The following values are all machine-learning estimates of the named functional's results, rather than calculations or measurements. Some random noise has been added.

Evaluating the interfacial segregation energy (energy at the preferred interface site, taking the semiconductor interior as zero) for one B atom in an interstitial position at the TaB/Si(110) interface (remark: an idealized interface) with ML-estimated r2SCAN gives -3.60 eV.
ML-estimated r2SCAN work of separation for the Au(111)/rutile-type SnO2(110) stack with N at a dose of 3.5e14 cm^-2 between the layers (remark: not checked against measurements): 0.1 J/m².
For the S interstitial and one Au atom in an interstitial position on neighbouring sites in SiGe, ordered as zinc blende (the real alloy is random), we find the ML-estimated HSE06 defect binding energy (pair and separate parts all uncharged, positive means bound) to be 1.10 eV.
If you need the energy of segregation (dopant at the optimal interface site minus dopant in the semiconductor) for the Pd_i defect at the boundary between Ge(001) and a film of amorphous SiO2 (remark: an idealized interface; a learned potential made the glass), ML-estimated r2SCAN gives about -0.3 eV.
According to ML-estimated r2SCAN, the relaxed work of separation (impurity left on the energetically preferred surface) for the Nb(110)/Ta-ended tungsten carbide-type TaN(0001) junction incorporating Cl at 2.1 atoms per nm² (remark: not checked against measurements) equals about 3.72 J/m².
[ML-estimated HSE06] The neutral-pair binding energy (positive when the pair is more stable than its separate neutral parts) for an interstitial Mo atom with one Nb atom in an interstitial position as its nearest neighbour in rhombohedral LaAlO3 is 2.66 eV.
Next is a single W adatom and the Sc adatom on neighbouring sites in monolayer MoSe2, where ML-estimated HSE06 puts the defect-pair binding energy (all species neutral, positive for attraction) at 2.15 eV.
In ML-estimated HSE06, the binding energy of the added interstitial associated with interstitial C trapped by a vacant site bordered by two Be in substitutional positions in Si (remark: all defects neutral) is 4.4 eV.
The ML-estimated HSE06 value of the pair binding energy for bulk 2H-WS2 with Mn at an interstitial site sitting right next to a vacancy left by a missing W atom (remark: all defects neutral) is 4.6 eV.
Note on a vacancy whose nearest neighbours include two Te and one Se in Ge: vacancy-dopant cluster binding energy (amount by which the neutral cluster lies below all its isolated neutral parts) with ML-estimated HSE06 is about 6.9 eV.
With the ML-estimated r2SCAN functional, the work of separation (relaxed, with the impurity staying on whichever surface gives the lower energy) for Cu(001)/pseudobrookite-type Ta3N5(110) with F at 10.7 atoms per nm² between film and substrate (remark: not checked against measurements) works out to 0.9 J/m².
Note on the Be-on-Ge substitution at the junction of VSi2 and Ge(001) (remark: an idealized interface): minimum segregation energy (interface minus semiconductor interior, at the most favourable site) with ML-estimated r2SCAN is -0.1 eV.
ML-estimated HSE06 predicts the complex binding energy (sum of the two neutral formation energies minus that of the neutral pair) for substitutional C on the O site and the Au_i defect on neighbouring sites in HfSiO4 (I41/amd) to be 2.6 eV.
For the 1NN complex of one F atom in place of a host Te atom with the Au_i defect in zinc-blende CdTe, ML-estimated HSE06 gives the complex binding energy (sum of the two neutral formation energies minus that of the neutral pair) as 1.45 eV.
We consider Sn substituting for C and an interstitial Ru atom in adjacent positions in the diamond lattice, for which the ML-estimated HSE06 neutral-state binding energy is about 1.2 eV.
The value we adopt for the ML-estimated r2SCAN relaxed adhesion energy (work per area to split the interface, minimized over which surface keeps the impurity) of the Rh(001)/Ti2N(111) (anti-rutile structure) interface after the addition of 4.7 atoms/nm² of O (remark: not checked against measurements) is about 2.33 J/m².
Result for one H atom in an interstitial position where TiNi3 (relaxed from COD 1010452) meets Si(111) (remark: an idealized interface), ML-estimated r2SCAN level, interface segregation energy (lowest-energy interface site minus semiconductor bulk site): about -1.4 eV.
For the best-site segregation energy (interface minus semiconductor interior) of the Zr3Cu4Si2 (relaxed from COD 1539121)/Si(110) interface with substitutional Be on the Si site (remark: an idealized interface), ML-estimated r2SCAN yields -2.14 eV.
